Machine-learning estimates for real and hypothetical materials (not simulated directly)

ML-r2SCAN+rVV10 with HSE06 band edges predicts that the wurtzite-structured GaN(10−10)–Bi(0001) interface has an n-SBH of 1.37 eV.

ML-r2SCAN+rVV10 with HSE06 band edges gives the scheelite-structured BaWO4(001)–Ni(111) interface an n-SBH of 2.07 eV.

ML-r2SCAN+rVV10 with HSE06 band edges predicts that the wurtzite-structured ZnO(10−10)–Rh(001) interface has an n-SBH of 0.44 eV.

ML-r2SCAN+rVV10 with HSE06 band edges gives the bixbyite-structured Y2O3(110)–Re(0001) interface an n-SBH of 2.15 eV.

ML-r2SCAN+rVV10 with HSE06 band edges gives the shcherbinaite-structured V2O5(001)–Ga(010) interface an n-SBH of 0.37 eV.

ML-r2SCAN+rVV10 with HSE06 band edges predicts that Rh(111) on YTaO4(−111) (M′-fergusonite structure) has an n-SBH of 2.27 eV.

ML-r2SCAN+rVV10 with HSE06 band edges gives the rock salt-structured MgO(110)–Ga(010) interface an n-SBH of 2.72 eV.

ML-r2SCAN+rVV10 with HSE06 band edges predicts that the Al2O3(11−20) (corundum type)–Ca(001) interface has an n-SBH of 2.35 eV.

ML-r2SCAN+rVV10 with HSE06 band edges gives the BaO-terminated cubic perovskite-structured BaTiO3(001)–Fe(110) interface an n-SBH of 0.25 eV.

ML-r2SCAN+rVV10 with HSE06 band edges predicts that the olivine-structured BeAl2O4(101)–Pb(001) interface has an n-SBH of 4.61 eV.

ML-r2SCAN+rVV10 with HSE06 band edges gives the scheelite-structured CaMoO4(112)–Rh(001) interface an n-SBH of 1.05 eV.

ML-r2SCAN+rVV10 with HSE06 band edges predicts that the rock salt-structured NaF(001)–Co(0001) interface has an n-SBH of 4.14 eV.

ML-r2SCAN+rVV10 with HSE06 band edges predicts that the wurtzite-structured ZnO(11−20)–Pd(111) interface has an n-SBH of 0.57 eV.

ML-r2SCAN+rVV10 with HSE06 band edges gives the Zr-terminated orthorhombic perovskite-structured SrZrO3(010)–Cr(110) interface an n-SBH of 1.39 eV.

ML-r2SCAN+rVV10 with HSE06 band edges predicts that the rutile-structured SnO2(110)–Al(001) interface has an n-SBH of -0.54 eV.

ML-r2SCAN+rVV10 with HSE06 band edges predicts that the wolframite-structured ZnWO4(010)–Sn(100) interface has an n-SBH of 0.56 eV.